vanadium disilicide (VSi2) (space group P6_222), one silicon and one vanadium atom with their lattice sites swapped, charge: 0 by ML-DFT-r2SCAN -> antisite pair formation energy (nearby sites) 4.31 eV
AlGaP (68.75% Al)/ZnCdSe (31.25% Zn) grown on InAs0.156P0.844(001) by ML-HSE06+SOC (remark: this method failed a lab check) -> conduction band offset ΔE_c (positive if lower in Al0.6875Ga0.3125P) -0.31 eV
a-MgO on ML WS2 by ML-r2SCAN with hybrid band edges (remark: a learned potential made the glass; this method failed a lab check) -> ΔE_c (MgO minus WS2) 2.62 eV
SrSe3 (space group P-421m), neutral Se vacancy, Se-rich by ML-DFT-r2SCAN -> formation energy E_f 0.83 eV
PtSn(10-11) (P6_3/mmc) deposited on Cu2MgSiSe4(110) (Pmn2_1) by ML-r2SCAN+rVV10 (remark: this method failed a lab check) -> separation work 1.00 J/m²
barium molybdenum oxide (Ba2MoO5) (space group Pnma), (101) surface, from the bulk band edges by ML-DFT-r2SCAN -> ionisation energy 5.03 eV
scandium tungsten carbide (ScWC2) (space group Aea2) by ML-DFT-r2SCAN -> B_0 250 GPa
digallium pentatelluride (Ga2Te5) (space group I4/m), N at the Te position (NTe), in the growth that favours it most by ML-r2SCAN+rVV10 with HSE06 band edges (remark: further charges may be stable) -> ΔH_f (E_F = E_VBM + E_g/2) 2.62 eV